Output of a DFT surrogate (not calculations).

| Formula | Symmetry | System | Method | Remark | Result |
|---|---|---|---|---|---|
| Sr3PbO | Pm-3m | - | ML-r2SCAN | - | E_form -1.68 eV/atom |
| LaIr2/Ga2AsSb(110) Schottky contact | - | - | ML-r2SCAN | - | interfacial energy per unit area (γ_int) 0.14 J/m² |
| magnesium diboride/zinc oxide (0001) Schottky contact | - | - | ML-r2SCAN | - | interfacial energy per unit area (γ_int) -3.87 J/m² |
| Ga2 S1 Sn1 | I-42d, tetragonal | (110) slab | an ML model of the study of adsorption in HSE06 (starting from r2SCAN's structures) | - | adsorption energy E_ads of CO calculated with the HSE06 hybrid functional -0.28 eV |
| Ibam SiS2(110) on Fm-3m MgS(100), fit 2 | - | - | ML-r2SCAN+rVV10 with HSE06 band edges | - | valence-band edge of the film above that of the substrate -1.32 eV |
| gold(001)/strontium molybdate (001) | - | - | ML-r2SCAN+rVV10 with HSE06 band edges | - | n-type barrier height 1.52 eV |
| TiBi14S8O19 | I4/mmm | - | ML-HSE06 | - | high-frequency dielectric constant 7.42 |
| Ge3 Os5 Ta24 | C222, orthorhombic | (010) slab | ML-r2SCAN | - | surface energy σ 2.77 J/m² |
| Ru1 Se4 Sr2 | Pbca, orthorhombic | - | ML-HSE06 | - | high-frequency dielectric constant 9.0 |
| Sr3Ca2O5 | R-3m | - | ML-r2SCAN | - | mh 1.75 m0 |
| tungsten disilicide (110)–1L-phosphorene interface | - | - | ML-r2SCAN+rVV10 with HSE06 band edges | this method failed a lab check | n-type barrier height 0.50 eV |
| Nb1 P3 Zn2 | Cmc2_1, orthorhombic | (100) slab | ML-r2SCAN | - | ionisation energy 5.47 eV |
| C1 Ga1 Sc2 | I4cm, tetragonal | - | ML-PBEsol | - | shear modulus of elasticity 55 GPa |
| As1 O5 P1 Si1 | Ibca, orthorhombic | - | ML-r2SCAN | - | K0 44.2 GPa |
| Al3 In2 Ti1 | Cmmm, orthorhombic | - | ML-r2SCAN | - | predicted Eg 0.00 eV |
| Dy1 Ga4 Ti2 | I4/mmm, tetragonal | - | ML-r2SCAN | 4f levels left out | predicted Eg 0.00 eV |
| platinum(001)/potassium bromide (001) | - | - | ML-r2SCAN+rVV10 | this method failed a lab check | interfacial cleavage energy 0.63 J/m² |
| Br5 Ca1 K2 Li1 | Cmc2_1, orthorhombic | - | ML-G0W0 with spin-orbit coupling | - | predicted Eg 7.09 eV |
| palladium | Fm-3m, cubic | dilute Bi solute | ML-r2SCAN | - | dissolution energy from the elemental solute -0.96 eV |
| Sc2SnO4 | C2/c | - | ML-HSE06 | - | high-frequency dielectric constant 4.81 |
| Mg4 S7 Te1 Zn4 | F-43m, cubic | temperature: 300 K | ML-r2SCAN+rVV10 | - | lattice thermal conductivity κ_pure of isotopically pure material 11.7 W m-1 K-1 |
| SrZnS2 | Pnma | - | ML-r2SCAN+rVV10 | without LO-TO splitting | highest optical phonon frequency at Γ 379 cm-1 |
| N2 W1 Zn1 | P6_3/mmc, hexagonal | Al_Zn | ML-HSE06 | further charges may be stable | (1+/0) donor level above the valence band 0.96 eV |
| As8 Ba6 Hg3 Te3 | Cmc2_1, orthorhombic | (010) slab, from the bulk band edges | ML-r2SCAN+rVV10 | - | ionisation energy 4.15 eV |